orthorhombic Co₂Si(001)/orthorhombic GdGaO₃(110) interface by ML-r2SCAN+rVV10 (remark: this method failed a lab check) -> separation work 1.85 J m-2
I-4 Cu2ZnSnSe4(100) on R-3m Cs2O(10-14), fit 3 by ML-r2SCAN+rVV10 (remark: this method failed a lab check) -> separation work 0.63 J m-2
trigonal CaMg₂As₂(0001)/SrMg₂C₂(0001) [P3̄m1] interface by ML-r2SCAN+rVV10 (remark: this method failed a lab check) -> separation work 1.05 J m-2
rhombohedral Al₂O₃(011̄2)/NiMoO₄(010) [P2/c] interface by ML-r2SCAN+rVV10 (remark: this method failed a lab check) -> separation work 1.86 J m-2
orthorhombic ScAlN₂(110) [wurtzite (10-10)]/orthorhombic ZnSb(010) interface by ML-r2SCAN+rVV10 (remark: this method failed a lab check) -> separation work 1.12 J m-2
F-43m ZnTe(111)B on C2/m Ga2O3(100) by ML-r2SCAN+rVV10 (remark: this method failed a lab check) -> separation work 0.55 J m-2
rhombohedral RbYS₂(112̄0)/cubic Rb₂TeCl₆(111) interface by ML-r2SCAN+rVV10 (remark: this method failed a lab check) -> separation work 0.41 J m-2
R-3m CuGaO2(01-12) on Cc BiScO3(010) by ML-r2SCAN+rVV10 (remark: this method failed a lab check) -> separation work 1.35 J m-2